amorphous Si66Ta18B16 oxynitride with 6% N
functional: ML-r²SCAN
remark: a learned potential made the glass
dielectric constant κ (static): 5.5

monoclinic MnBi2Sn2 (space group P21/m)
functional: ML-r²SCAN
plasma frequency: 3.9 eV

AgIr (space group P4/mmm), (001) surface
functional: ML-r²SCAN
workfunction: 3.9 eV

Mg(0001) [P63/mmc]/Ga2Te5(100) [I4/m] stack
functional: ML-r2SCAN+rVV10
remark: this method failed a lab check
work of separation W_sep: 0.8 J/m²

orthorhombic Si3BAsC3 (space group Cmc21)
functional: ML-r²SCAN
high-frequency dielectric constant ε_∞ (r2SCAN): 8

triclinic S2MnZnSi4 (space group P-1)
functional: ML-r²SCAN
G: 48 GPa

tetragonal Mo20O19(130) (space group I4/m)
functional: ML-r²SCAN
surface energy: 1.7 J/m²

amorphous GaGeTeSe (atomic ratio Ga:Ge:Te:Se = 25:19:8:48)
functional: ML-HSE
remark: a learned potential made the glass
predicted E_g excluding tail states: 2.2 eV

tetragonal Si2H12Cl4N4O2OsS2 (space group P-4)
functional: ML-r2SCAN+rVV10
formation enthalpy: -0.8 eV atom⁻¹

ScCr4Ge2AuS11 (space group Cmcm), (170) surface
functional: ML-r²SCAN
IP: 5.4 eV

amorphous SnZrP (atomic ratio Sn:Zr:P = 72:21:7)
functional: ML-r2SCAN+rVV10
remark: a learned potential made the glass
density ρ: 6.5 g cm⁻³

trigonal Mn7Ag2Br8Cl14 (space group P-3)
functional: ML-r2SCAN+U+rVV10
formation enthalpy: -1.1 eV atom⁻¹

Ti2Pd/CdTe(001) Schottky junction
functional: ML-r²SCAN
interface energy per unit area: 0.4 J/m²

Pt(100) [Fm-3m]/InSe(0001) [P-6m2] stack
functional: ML-r2SCAN+rVV10
remark: this method failed a lab check
work of separation W_sep: 1.2 J/m²

amorphous Zr52Ta26Si22 oxide
functional: ML-r²SCAN
remark: a learned potential made the glass
dielectric constant κ (static): 16

rhombohedral KTlCu2Cl6 (space group R-3)
functional: ML-r²SCAN
high-frequency dielectric constant ε_∞ (r2SCAN): 5.4

orthorhombic Zr8Fe9Co2Si13(312) (space group Cmce)
functional: ML-r2SCAN+rVV10
workfunction: 4.2 eV

PrLuO3 (space group Pnma)
functional: ML-r2SCAN+U
incompressibility: 158 GPa

monoclinic ordered ZnTe0.5S1.5 (space group Cc), neutral Zn-site vacancy (V_Zn), μ_Zn at the Zn-rich limit
functional: ML-r2SCAN+rVV10
formation energy: 2.8 eV

CaAg2WS4 (space group Imma)
functional: ML-r²SCAN
incompressibility: 61 GPa

Ru(10-10)/1L-PdSe2
functional: ML-r2SCAN+rVV10
ideal work of separation (unrelaxed): 4.6 J/m²

orthorhombic Cu24PbGe7(001) (space group Imm2)
functional: ML-RPBE
RPBE-calculated hydrogen adsorption energy ΔE_H*: 0.0 eV

Co2Se3S (space group C2/m)
functional: ML-r²SCAN
electron-phonon resistivity at 300 K: 55 μΩ-cm

triclinic Y6MgAl3SnBi3O21 (space group P-1)
functional: ML-HSE
predicted bandgap energy: 4.1 eV

monoclinic La6SnC2Te3 (space group C2/m)
functional: ML-HSE
predicted bandgap energy: 0.0 eV

Cs6Au5Se4S9 (space group P21/m)
functional: ML-HSE06, on the structure from r2SCAN+rVV10
optical dielectric constant ε_∞ calculated with HSE06: 4.6

orthorhombic Li4ZnB10O16(OH)4 (space group Pnc2)
functional: ML-r²SCAN
m_h: 7 m_e

In(101) on Sc-ended ScB2(11−21) (aluminium diboride structure)
functional: ML-r2SCAN+rVV10
remark: this method failed a lab check
work of separation W_sep: 1.7 J/m²

trigonal MgZrTe2ClBr (space group P3m1)
functional: ML-HSE
predicted bandgap energy: 0.4 eV

NiPt15Se16 (space group Fmmm)
functional: ML-r2SCAN+rVV10
isotropic average of the lattice thermal conductivity tensor at 300 K without isotopic disorder (phonon Boltzmann equation, r2SCAN meta-GGA): 17 W/m-K

monoclinic Sc8NiSn2 (space group C2/m)
functional: ML-r²SCAN
incompressibility: 69 GPa

amorphous TiNH (atomic ratio Ti:N:H = 35:17:48, density 2.247 g/cm³)
functional: ML-r2SCAN+rVV10
remark: a learned potential made the glass
ΔE_f: -0.8 eV atom⁻¹